These calculated values have been blurred a little, so none is exact

approximate DFT-HSE06 run on baddeleyite-type HfO₂, complex formed by O-site C and Hf-site Sn (remark: the host may rearrange around C_O–Sn_Hf(+6); C_O–Sn_Hf(+6) may not be converged) finished: charge-state transition level (+6/+4) referenced to the VBM = 1.62 eV
approximate DFT-HSE06 run on hexagonal GaN, complex formed by Ga-site Mn and a N monovacancy finished: charge-state transition level (+3/+2) referenced to the VBM = 0.63 eV
approximate DFT-HSE06 run on monoclinic ZrO₂ (P2₁/c), complex formed by Zr-site Hf and O-site N (remark: Hf_Zr–N_O(+5) may not be converged) finished: charge-state transition level (+5/+4) referenced to the VBM = 0.65 eV
approximate DFT-HSE06 run on monoclinic Ga₂O₃, complex formed by Ga-site Sn and Ga-site Ti finished: charge-state transition level (+2/+1) referenced to the VBM = 3.04 eV